compound, space group, method, atomic volume [Å^3/atom]
Au₂InZn₈, C2/m, ML-r²SCAN, 16.7
C₉H₁₃NO₆S, F222, ML-r2SCAN+rVV10, 8.86
SrCo3Ge2, P42/mnm, ML-r²SCAN, 16.8
Ac3NdO6, R3, ML-r²SCAN, 19.1
BHO₃Sr, P2₁/c, ML-r²SCAN, 11.6
Fr₃KO₆Se₂, P3̄m1, ML-r²SCAN, 24.1
Co2RuBi, I4/mmm, ML-r²SCAN, 16.7
BaCaLiMg₂N₄Sc, P2₁/m, ML-r²SCAN, 14.6
Ca₃HfO₅, P4/nmm, ML-r²SCAN, 14.2
Be₁₀KN₈Na, R3m, ML-r²SCAN, 8.61
AgAuLa₅Li₂Sr₃, Imma, ML-r²SCAN, 34.8
B₃Fe₆Re, P6₃mc, ML-r²SCAN, 10.00